W(110)/W5Si3-type W5Si3(101) / ML-r2SCAN+rVV10 (remark: this method failed a lab check) / work of separation 5.11 J/m²